Machine-learning estimates, not calculations

With ML-predicted HSE06, we obtain for Cd replacing Hf paired with the Li interstitial in m-HfO2 (remark: shallow levels aren't counted) an E(1+/0) - E_VBM of 0.83 eV.

Calculations on Ge replacing Al paired with Sc replacing Al in theta-Al2O3 [#12] with ML-HSE06 (remark: shallow levels aren't counted) yield an E(1+/1−) - E_VBM of 5.1 eV.

With ML-HSE06, we obtain for Zr replacing C paired with the Be interstitial in 4H-SiC (remark: shallow levels aren't counted) an E(2+/0) - E_VBM of 2.18 eV.